{"compound": "β-Al1.25Ga0.75O3/β-In0.25Ga1.75O3 on β-Al0.25Ga1.75O3(001)", "method": "an ML model of a dielectric-dependent hybrid+SOC", "remark": "this method failed a lab check", "Ec(second layer) - Ec(first layer) [eV]": -1.31}
{"compound": "Sr0.5Ca0.5Zr0.75Hf0.25O3/AgTa0.75Nb0.25O3 on Ba0.5Pb0.5TiO3(001)", "method": "an ML model of a dielectric-dependent hybrid+SOC", "remark": "this method failed a lab check", "Ec(second layer) - Ec(first layer) [eV]": -2.12}
{"compound": "potassium niobate/strontium germanate heterojunction (substrate: LaAlO3(001))", "method": "an ML model of a dielectric-dependent hybrid+SOC", "remark": "this method failed a lab check", "Ec(second layer) - Ec(first layer) [eV]": -0.39}
{"compound": "BaHfxTi1−xO3 (x = 0.25)/PbHfxGe1−xO3 (x = 0.5) heterojunction (substrate: CaTiO3(001))", "method": "an ML model of a dielectric-dependent hybrid+SOC", "remark": "this method failed a lab check", "Ec(second layer) - Ec(first layer) [eV]": 0.49}
{"compound": "calcium zirconate/sodium antimonate heterojunction (substrate: Ca0.5Pb0.5Zr0.5Ge0.5O3(001))", "method": "an ML model of a dielectric-dependent hybrid+SOC", "remark": "this method failed a lab check", "Ec(second layer) - Ec(first layer) [eV]": -3.50}
{"compound": "β-(InxGa1−x)2O3 (x = 0.25)/β-(AlxGa1−x)2O3 (x = 0.375) heterojunction (substrate: β-AlGaO3(−201))", "method": "an ML model of a dielectric-dependent hybrid+SOC", "remark": "this method failed a lab check", "Ec(second layer) - Ec(first layer) [eV]": 0.91}
{"compound": "SrxPb1−xTiO3 (x = 0.5)/sodium antimonate heterojunction (substrate: LaAl0.75Lu0.25O3(001))", "method": "an ML model of a dielectric-dependent hybrid+SOC", "remark": "this method failed a lab check", "Ec(second layer) - Ec(first layer) [eV]": -0.98}
{"compound": "β-Al1.25Ga0.75O3/β-Al1.25In0.5Ga0.25O3 on β-Al0.25Ga1.75O3(010)", "method": "an ML model of a dielectric-dependent hybrid+SOC", "remark": "this method failed a lab check", "Ec(second layer) - Ec(first layer) [eV]": -0.96}
{"compound": "La0.5Bi0.5Ga0.5Y0.5O3/CaxPb1−xHfO3 (x = 0.5) heterojunction (substrate: LaGaO3(001))", "method": "an ML model of a dielectric-dependent hybrid+SOC", "remark": "this method failed a lab check", "Ec(second layer) - Ec(first layer) [eV]": 0.65}
{"compound": "lanthanum aluminate/potassium tantalate heterojunction (substrate: LaGaO3(001))", "method": "an ML model of a dielectric-dependent hybrid+SOC", "remark": "this method failed a lab check", "Ec(second layer) - Ec(first layer) [eV]": -1.79}
{"compound": "strontium titanate/KTaxSb1−xO3 (x = 0.75) heterojunction (substrate: NaTa0.75Sb0.25O3(001))", "method": "an ML model of a dielectric-dependent hybrid+SOC", "remark": "this method failed a lab check", "Ec(second layer) - Ec(first layer) [eV]": 0.10}
{"compound": "strontium germanate/silver tantalate heterojunction (substrate: LaAl0.5Ga0.5O3(001))", "method": "an ML model of a dielectric-dependent hybrid+SOC", "remark": "this method failed a lab check", "Ec(second layer) - Ec(first layer) [eV]": 1.33}